# ML estimates for known or invented materials

When GaN with an a-LaO0.91N0.39 overlayer is calculated with ML-r2SCAN with hybrid band edges (remark: a learned potential made the glass; this method failed a lab check), the ΔE_c (La1O0.91N0.39 relative to GaN) is 0.48 eV.
When GaN with an a-Dy0.6Ga0.4O1.5 overlayer is calculated with ML-r2SCAN with hybrid band edges (remark: a learned potential made the glass; this method failed a lab check; 4f levels left out), the ΔE_c (Dy0.6Ga0.4O1.5 relative to GaN) is 1.05 eV.
We ran ML-r2SCAN with hybrid band edges on WSe2 monolayer with an a-La0.8Sm0.2O1.5 overlayer (remark: a learned potential made the glass; this method failed a lab check; 4f levels left out) and found that its ΔE_c (La0.8Sm0.2O1.5 relative to WSe2) is 3.02 eV.
When SiGe3 with an a-Sc0.6Y0.4O1.5 overlayer is calculated with ML-r2SCAN with hybrid band edges (remark: a learned potential made the glass; this method failed a lab check), the ΔE_c (Sc0.6Y0.4O1.5 relative to SiGe3) is 2.38 eV.
We ran ML-r2SCAN with hybrid band edges on amorphous Ta0.8Zr0.2O2.4 on InAlAs2 (remark: a learned potential made the glass; this method failed a lab check) and found that its ΔE_c (Ta0.8Zr0.2O2.4 relative to InAlAs2) is 1.00 eV.
We ran ML-r2SCAN with hybrid band edges on MoTe2 monolayer with an a-Ta0.8Sr0.2O2.2 overlayer (remark: a learned potential made the glass; this method failed a lab check) and found that its ΔE_c (Ta0.8Sr0.2O2.2 relative to MoTe2) is 1.04 eV.
We ran ML-r2SCAN with hybrid band edges on amorphous Ta1O1.82N0.45 on SiGe (remark: a learned potential made the glass; this method failed a lab check) and found that its ΔE_c (Ta1O1.82N0.45 relative to SiGe) is 0.66 eV.
When amorphous Tm2O3 on Si is calculated with ML-r2SCAN with hybrid band edges (remark: a learned potential made the glass; this method failed a lab check; 4f levels left out), the ΔE_c (Tm2O3 relative to Si) is 1.60 eV.
When 4H-SiC with an a-B0.9Al0.1O1.5 overlayer is calculated with ML-r2SCAN with hybrid band edges (remark: a learned potential made the glass; this method failed a lab check), the ΔE_c (B0.9Al0.1O1.5 relative to 4H-SiC) is 3.34 eV.
We ran ML-r2SCAN with hybrid band edges on amorphous Y0.8Mg0.2O1.4 on monolayer MoTe2 (remark: a learned potential made the glass; this method failed a lab check) and found that its ΔE_c (Y0.8Mg0.2O1.4 relative to MoTe2) is 2.85 eV.
We ran ML-r2SCAN with hybrid band edges on InGaAs2 with an a-Mg2Ta2O7 overlayer (remark: a learned potential made the glass; this method failed a lab check) and found that its ΔE_c (Mg2Ta2O7 relative to InGaAs2) is 2.60 eV.
When WS2 monolayer with an a-Nb0.9Mg0.1O2.35 overlayer is calculated with ML-r2SCAN with hybrid band edges (remark: a learned potential made the glass; this method failed a lab check), the ΔE_c (Nb0.9Mg0.1O2.35 relative to WS2) is 0.06 eV.
We ran ML-r2SCAN with hybrid band edges on MoSe2 monolayer with an a-TmTaO4 overlayer (remark: a learned potential made the glass; this method failed a lab check; 4f levels left out) and found that its ΔE_c (TmTaO4 relative to MoSe2) is 1.68 eV.
We ran ML-r2SCAN with hybrid band edges on WS2 monolayer with an a-Hf0.9Si0.1O1.71N0.19 overlayer (remark: a learned potential made the glass; this method failed a lab check) and found that its ΔE_c (Hf0.9Si0.1O1.71N0.19 relative to WS2) is 1.83 eV.
When MoS2 monolayer with an a-Al0.9Tm0.1O1.5 overlayer is calculated with ML-r2SCAN with hybrid band edges (remark: a learned potential made the glass; this method failed a lab check; 4f levels left out), the ΔE_c (Al0.9Tm0.1O1.5 relative to MoS2) is 2.37 eV.
When amorphous Sn0.9Sr0.1O2 on monolayer MoSe2 is calculated with ML-r2SCAN with hybrid band edges (remark: a learned potential made the glass; this method failed a lab check), the ΔE_c (Sn0.9Sr0.1O2 relative to MoSe2) is -1.41 eV.
We ran ML-r2SCAN with hybrid band edges on MoSe2 monolayer with an a-Sn0.6Nb0.4O2.2 overlayer (remark: a learned potential made the glass; this method failed a lab check) and found that its ΔE_c (Sn0.6Nb0.4O2.2 relative to MoSe2) is -0.59 eV.
We ran ML-r2SCAN with hybrid band edges on GaN with an a-Ca0.9Ti0.1O1.49Ba0.37 overlayer (remark: a learned potential made the glass; this method failed a lab check) and found that its ΔE_c (Ca0.9Ti0.1O1.49Ba0.37 relative to GaN) is 1.22 eV.
When Si with an a-Al0.7Nb0.3O1.8 overlayer is calculated with ML-r2SCAN with hybrid band edges (remark: a learned potential made the glass; this method failed a lab check), the ΔE_c (Al0.7Nb0.3O1.8 relative to Si) is 0.69 eV.
We ran ML-r2SCAN with hybrid band edges on Ge7Sn with an a-AlO1.29N0.14 overlayer (remark: a learned potential made the glass; this method failed a lab check) and found that its ΔE_c (Al1O1.29N0.14 relative to Ge7Sn) is 2.95 eV.
When WSe2 monolayer with an a-Al0.8Y0.2O1.29N0.14 overlayer is calculated with ML-r2SCAN with hybrid band edges (remark: a learned potential made the glass; this method failed a lab check), the ΔE_c (Al0.8Y0.2O1.29N0.14 relative to WSe2) is 1.70 eV.
When MoS2 monolayer with an a-Sc0.6Ta0.4O1.7 overlayer is calculated with ML-r2SCAN with hybrid band edges (remark: a learned potential made the glass; this method failed a lab check), the ΔE_c (Sc0.6Ta0.4O1.7 relative to MoS2) is 2.06 eV.
We ran ML-r2SCAN with hybrid band edges on 4H-SiC with an a-Zr0.6Ba0.4O0.97N0.42 overlayer (remark: a learned potential made the glass; this method failed a lab check) and found that its ΔE_c (Zr0.6Ba0.4O0.97N0.42 relative to 4H-SiC) is 0.10 eV.
We ran ML-r2SCAN with hybrid band edges on GaN with an a-Ga0.9Si0.1O0.94N0.4 overlayer (remark: a learned potential made the glass; this method failed a lab check) and found that its ΔE_c (Ga0.9Si0.1O0.94N0.4 relative to GaN) is 0.42 eV.
We ran ML-r2SCAN with hybrid band edges on GaN with an a-Ta0.7La0.3O1.89N0.21 overlayer (remark: a learned potential made the glass; this method failed a lab check) and found that its ΔE_c (Ta0.7La0.3O1.89N0.21 relative to GaN) is 1.31 eV.
When MoS2 monolayer with an a-Ti0.8Ta0.2O2.1 overlayer is calculated with ML-r2SCAN with hybrid band edges (remark: a learned potential made the glass; this method failed a lab check), the ΔE_c (Ti0.8Ta0.2O2.1 relative to MoS2) is 0.56 eV.
We ran ML-r2SCAN with hybrid band edges on GaSb with an a-La2Si2O7 overlayer (remark: a learned potential made the glass; this method failed a lab check) and found that its ΔE_c (La2Si2O7 relative to GaSb) is 3.02 eV.
When amorphous Ga0.6Dy0.4O1.5 on 4H-SiC is calculated with ML-r2SCAN with hybrid band edges (remark: a learned potential made the glass; this method failed a lab check; 4f levels left out), the ΔE_c (Ga0.6Dy0.4O1.5 relative to 4H-SiC) is -0.42 eV.
We ran ML-r2SCAN with hybrid band edges on GaN with an a-La0.6As0.4O1.9 overlayer (remark: a learned potential made the glass; this method failed a lab check) and found that its ΔE_c (La0.6As0.4O1.9 relative to GaN) is 1.93 eV.
When GaN with an a-NbO2.14N0.24 overlayer is calculated with ML-r2SCAN with hybrid band edges (remark: a learned potential made the glass; this method failed a lab check), the ΔE_c (Nb1O2.14N0.24 relative to GaN) is 0.56 eV.
We ran ML-r2SCAN with hybrid band edges on Ge with an a-Al0.6Ho0.4O1.5 overlayer (remark: a learned potential made the glass; this method failed a lab check; 4f levels left out) and found that its ΔE_c (Al0.6Ho0.4O1.5 relative to Ge) is 2.84 eV.
We ran ML-r2SCAN with hybrid band edges on Si with an a-LaO1.29N0.14 overlayer (remark: a learned potential made the glass; this method failed a lab check) and found that its ΔE_c (La1O1.29N0.14 relative to Si) is 1.31 eV.